ML estimates for materials that may not exist.

When a phosphorus antisite on the sulfur site (P_{S}) in rhombohedral CuSnPS [R3m] (at the allowed chemical potentials that minimize its formation energy) is calculated with ML-r2SCAN with HSE06 band edges (remark: further charges may be stable), the formation energy with Fermi level in mid gap is 0.8 eV.
When orthorhombic Sc4Ni3In [Pmmm] is calculated with ML-r2SCAN meta-GGA, the bulk modulus is 101 GPa.
When cubic LiBa4Sb3O12 [Im-3m] is calculated with ML-r2SCAN meta-GGA, the hole mass is 2.5 m_e.
When rhombohedral Al12Zn2Cr3In4Pt4 [R-3m] is calculated with ML-r2SCAN meta-GGA, the estimated band gap is 0.0 eV.
When a (10-10)-oriented surface of hexagonal LiBaAs [P63/mmc] is calculated with ML-r2SCAN+rVV10, the ionization potential is 3.1 eV.
When the (110) surface of Sr2Cu3Ni2Pd3C5 [Pmmm] is calculated with ML-DFT (PBEsol), the work function is 3.6 eV.
When Na2Al2SeS3 [C2] (at 300 K) is calculated with ML-r2SCAN meta-GGA, the isotopically pure lattice thermal conductivity is 1.9 W/(m K).
We ran ML-r2SCAN with HSE06 band edges on the NbCr2/CdZnTe2(001) metal-semiconductor junction (remark: this method failed a lab check) and found that its electron barrier is 0.8 eV.
When orthorhombic KCuHfS3 [Cmcm] is calculated with ML-r2SCAN meta-GGA, the electronic permittivity by r2SCAN is 6.6.
We ran ML-HSE06 hybrid DFT on tetragonal KBa4P3O [I4/mcm] and found that its estimated band gap is 1.9 eV.
We ran ML-r2SCAN+rVV10 on Ti(0001) on B-ended HfB2(0001) (aluminium diboride structure) (remark: this method failed a lab check) and found that its work of separation is 6.6 J/m².
We ran ML-r2SCAN meta-GGA on LiTl3W2O8 [P-3m1] and found that its estimated band gap is 4.0 eV.
When O migration by the vacancy mechanism in AlO2 [C2/c] (charge: -2, path: the easiest) is calculated with ML-HSE06 on a learned potential's paths, the migration barrier is 1.1 eV.
When BaEu2CuO5 [P4/m] is calculated with ML-r2SCAN meta-GGA, the hole mass is 4 m_e.
We ran ML-r2SCAN+U+rVV10 on a (10-12)-oriented surface of trigonal potassium hexafluorotitanate [P-3m1] and found that its ionization potential is 9.1 eV.
When vanadium incorporated on the cadmium sublattice in stannite Cu2CdSnTe4 is calculated with ML-r2SCAN+rVV10 with HSE06 band edges (remark: further charges may be stable), the transition level above valence band (+1/0) is 0.3 eV.
When amorphous As30Sb5Se60S5 is calculated with ML-r2SCAN+D3 (remark: a learned potential made the glass), the formation energy is 0.0 eV/atom.
We ran ML-r2SCAN+U on monoclinic BaSrIrClO3 [Pm] and found that its bulk modulus is 83 GPa.
We ran ML-r2SCAN meta-GGA on trigonal Zn3Ge5Re4O6N10 [P321] and found that its shear modulus is 100 GPa.
When Zr5Sn3Sb [P63/mcm] is calculated with ML-r2SCAN meta-GGA, the plasma frequency is 2.6 eV.
We ran an ML model of a dielectric-dependent hybrid with spin–orbit coupling on β-Ga2O3/β-Al1.25In0.5Ga0.25O3 on a (010) β-Al1.25Ga0.75O3 substrate (remark: this method failed a lab check) and found that its electron barrier from the first layer into the second is 0.3 eV.
We ran ML-HSE06 with spin–orbit coupling on Al0.25Ga0.75As0.6875Sb0.3125/Al0.4375Ga0.5625As0.75Sb0.25 on a (001) AlAs substrate (remark: this method failed a lab check) and found that its electron barrier from the first layer into the second is 0.1 eV.
When a (0 0 1)-oriented surface of tetragonal potassium tetrasilicate [P-421m] is calculated with ML-r2SCAN meta-GGA, the surface energy is 0.5 J/m2.
We ran ML-r2SCAN meta-GGA on tetragonal Na4Y3MnS8 [P4mm] and found that its shear modulus is 29 GPa.
We ran ML-r2SCAN meta-GGA on a neutral phosphorus monovacancy (V_{P}) in tetragonal BaRhAuP [P4/nmm] (P-rich chemical potentials) and found that its formation energy is 3.3 eV.
We ran ML-r2SCAN+U, without spin-orbit coupling, averaged at 300 K, over all directions on triclinic Ni16SnSi15O48 [P1] and found that its mean hole mass is 13 mₑ.
When triclinic La6Co5C3O20 [P1] is calculated with ML-r2SCAN+U (remark: without LO-TO splitting), the highest zone-center phonon is 1485 cm-1.
When β-(Al0.625Ga0.375)2O3/β-Al0.75In0.5Ga0.75O3 on a (−201) β-Al0.5Ga1.5O3 substrate is calculated with an ML model of a dielectric-dependent hybrid with spin–orbit coupling (remark: this method failed a lab check), the electron barrier from the first layer into the second is -0.9 eV.
We ran ML-r2SCAN meta-GGA on monoclinic La3Fe13O24 [C2] (remark: without LO-TO splitting) and found that its highest zone-center phonon is 709 cm-1.
We ran ML-r2SCAN meta-GGA on a dilute B impurity in hexagonal lanthanum [P63/mmc] and found that its heat of solution from its element is 0.5 eV.
When GaAsSb (56.25% Sb)/Al0.75Ga0.25As0.5625Sb0.4375 on a (001) InP substrate is calculated with ML-HSE06 with spin–orbit coupling (remark: this method failed a lab check), the hole barrier from the first layer into the second is 0.4 eV.
When Fm-3m Rh2P(110) on F-43m BeTe(110) is calculated with ML-r2SCAN+rVV10 with HSE06 band edges (remark: this method failed a lab check), the electron barrier is 1.5 eV.